Estimates from a network trained on simulations (not first-principles results)

ZnAg₅ in P6̄2m | ML-r²SCAN | resistivity times mean free path along best axis: 8.9 ×10⁻¹⁶ Ω m²
ZnAg₄ in Immm | ML-r²SCAN | resistivity times mean free path along best axis: 8.6 ×10⁻¹⁶ Ω m²
Co₂Fe₃Er in P6/mmm | ML-r²SCAN | resistivity times mean free path along best axis: 11.7 ×10⁻¹⁶ Ω m²
Zn₃Al₂Ca₄ in C2/m | ML-r²SCAN | resistivity times mean free path along best axis: 16.9 ×10⁻¹⁶ Ω m²